Machine-learning estimates, not calculations

crystal & method & remark & interfacial work of separation [J/m²] \\
\hline
film of cubic LaCd(110) on tetragonal tungsten disilicide (110) & estimated r2SCAN+rVV10 & - & 2.64 \\
film of cubic ScNi$_{2}$(100) on cubic palladium(100) & estimated r2SCAN+rVV10 & - & 4.74 \\
film of orthorhombic CaAg(010) on orthorhombic barium zinc oxysulfide (010) & estimated r2SCAN+rVV10 & this method failed a lab check: work of separation & 0.63 \\
CuZn(110)/quartz-type germanium dioxide (0001) interface & estimated r2SCAN+rVV10 & this method failed a lab check: a work of adhesion's change between two substrates & 0.4 \\
film of tetragonal molybdenum disilicide (001) on cubic calcium sulfide (100) & estimated r2SCAN+rVV10 & this method failed a lab check: work of separation & 0.7 \\
film of hexagonal tantalum diboride (10-11) on cubic niobium nitride (100) & estimated r2SCAN+rVV10 & - & 2.38 \\
film of hexagonal Nb$_{3}$Te$_{4}$(10-10) on tetragonal barium molybdate (101) & estimated r2SCAN+rVV10 & this method failed a lab check: work of separation & 0.94 \\
zirconium(0001)/quartz-type silica(0001) interface & estimated r2SCAN+rVV10 & this method failed a lab check: a work of adhesion's change between two substrates & 0.45 \\
film of cubic scandium dodecaboride (100) on cubic gadolinium titanate (100) & estimated r2SCAN+rVV10 & this method failed a lab check: work of separation & 1.78 \\
film of tetragonal BaCu$_{2}$O$_{2}$(001) on cubic terbium nitride (100) & estimated r2SCAN+rVV10 & - & 1.35 \\
film of rhombohedral HgIn(01-12) on tetragonal germanium dioxide (110) & estimated r2SCAN+rVV10 & this method failed a lab check: work of separation & 0.86 \\
film of hexagonal Hf$_{5}$Si$_{3}$(10-10) on cubic TiRe(110) & estimated r2SCAN+rVV10 & - & 5.34 \\